| Formula | Symmetry | Theory | Valence spin splitting coefficient α [eV Å] |
|---|---|---|---|
| Ba4Na2HgSb2Cl6 | P-4m2 | ML-r2SCAN + SOC | 0.115 |
| KNO₃ | R3̄c, rhombohedral | ML-r2SCAN + SOC | 0.000 |
| MgSeO₃ | Pnma, orthorhombic | ML-r2SCAN + SOC | 0.000 |
| AgCaSb | Pnma, orthorhombic | ML-r2SCAN + SOC | 0.000 |
| AgCeSe₂ | Cc, monoclinic | ML-r2SCAN + SOC | 0.107 |
| AgCa₂NaRbCl₇ | I4/mmm, tetragonal | ML-r2SCAN + SOC | 0.000 |
| LaLiSe2 | P21/c | ML-r2SCAN + SOC | 0.000 |
| Zn₂CaCl₆ | C2/m, monoclinic | ML-r2SCAN + SOC | 0.000 |
| ZnSnO3 | R-3c | ML-r2SCAN + SOC | 0.000 |
| InSr₂O₃F | P2, monoclinic | ML-r2SCAN + SOC | 0.063 |
| double perovskite WMgSr₂O₆ | I4/m, tetragonal | ML-r2SCAN + SOC | 0.000 |
| Zn₇H₉S₃O₂ | P1̄, triclinic | ML-r2SCAN + SOC | 0.000 |
| Cd₃Rb₂O₄ | C2/c, monoclinic | ML-r2SCAN + SOC | 0.000 |
| Ti3SnO8 | P-421m | ML-r2SCAN + SOC | 0.011 |
| ClF₆V | P2₁/c, monoclinic | ML-r2SCAN + SOC | 0.000 |
| YCdNaCl₆ | P3̄1c, trigonal | ML-r2SCAN + SOC | 0.000 |
| LuKCs₂F₆ | Fm3̄m, cubic | ML-r2SCAN + SOC | 0.000 |
| Hg₂Li₂PoO₆ | C2/m, monoclinic | ML-r2SCAN + SOC | 0.000 |
| Cs₃GeF₇ | P4/mbm, tetragonal | ML-r2SCAN + SOC | 0.000 |
| Ba3Sn2As4 | P21/c | ML-r2SCAN + SOC | 0.000 |
| CrAgGeS₃ | Cmcm, orthorhombic | ML-r2SCAN + SOC | 0.000 |
| Ta₆O₁₉Se₂ | P6₃/m, hexagonal | ML-r2SCAN + SOC | 0.000 |
| C4H7InO8 | Ibam | ML-r2SCAN + SOC | 0.000 |
| Ni₂Zn₃Ba₁₀F₃₀ | P2₁/c, monoclinic | ML-r2SCAN + SOC | 0.000 |